The (110) surface plane of Sc₂WO₆ (#136) was studied in ML-DFT-r2SCAN, where its valence band maximum below the vacuum level equals 7.4 eV. Within ML-DFT-HSE06, the (101̄1) surface plane of CsGdTe₂ (#166) (from the bulk band edges) is found to have a valence band maximum below the vacuum level of 4.2 eV. Within ML-r²SCAN+rVV10, the Ga (010)–Si-terminated CoSi (111) interface (remark: this method failed a lab check) is found to have a work of separation (WoS) of 2.5 J m⁻². Within ML-DFT-r2SCAN, the (211) surface plane of Au₅Al₄ (#139) is found to have a surface energy per unit area of 0.9 J m⁻². NiPd₅Zn₄ (#142) was studied in ML-DFT-r2SCAN, where its ħω_p equals 4.8 eV. Within ML-DFT-r2SCAN, Y₆Zn₇Cu₄Ni (#129) is found to have a direction-averaged coefficient of linear thermal expansion (CLTE) at 300 K of 15 ×10⁻⁶ K⁻¹. The (121) surface of Ti3HgN (Imma) was studied in ML-DFT-r2SCAN, where its work function φ equals 3.6 eV. TlGdSiSe₄ (#46) was studied in ML-DFT-r2SCAN, where its ion-clamped dielectric constant (r²SCAN) equals 6.7. amorphous Sn37In31Ga32 oxide was studied in ML-r²SCAN+rVV10 (remark: a learned potential made the glass), where its energy of formation ΔEf equals -1.8 eV/atom. Fm3̄m Mg₂Si (111) with a P6₃/mmc Ti₂AlC (0001) overlayer was studied in ML-r²SCAN+rVV10 with HSE06 band edges (remark: this method failed a lab check), where its n-type SBH equals -0.2 eV. Within ML-HSE06 + spin-orbit coupling, Ga₀.₆₂₅In₀.₃₇₅P/Ge, coherently strained to (110)-oriented Sn (remark: this method failed a lab check) is found to have a conduction band offset (second layer relative to the first layer) of -0.3 eV. SrSi(VO₄)₂ (#12) was studied in ML-DFT-r2SCAN, where its ε_inf equals 3.6. Within ML-r²SCAN+rVV10, C38H12F10N4 (P-1) is found to have a bulk modulus K of 17 GPa. melt-quenched amorphous Si₃₁Sb₁₀Te₅₉ was studied in ML-r²SCAN+D3 (remark: a learned potential made the glass), where its estimated band gap (tail states excluded) equals 1.3 eV. Within ML-DFT-r2SCAN, calcium metaniobate (CaNb₂O₆) (#55) is found to have a bulk modulus K of 125 GPa. Within ML-r²SCAN+rVV10 with HSE06 band edges, the Sb (0001)–LaInO₃ (001) interface is found to have an n-type SBH of 1.7 eV.